Learned estimates of DFT results for possibly hypothetical materials:

Crystal; Symmetry; System; Method; Remark; Result
In₁₀Li₅As; P4/mmm; -; ML-r2SCAN+rVV10; -; plasma frequency 5.9 eV
Nb₂ZnBa₃O₉; P3̄m1; (0001) facet; ML-r2SCAN+rVV10; -; surface energy 1.2 J/m2
ThIr₅ (0001) on a trigonal Si₃N₄ (101̄0) substrate; -; -; ML-r2SCAN+rVV10 with HSE06 band edges; this method failed a lab check; electron barrier 4.2 eV
InAs₀.₃₁₂₅P₀.₆₈₇₅/GaAs heterojunction on a (001) GaAs substrate; -; -; ML-HSE06+SOC; this method failed a lab check; hole barrier from the first layer into the second 0.0 eV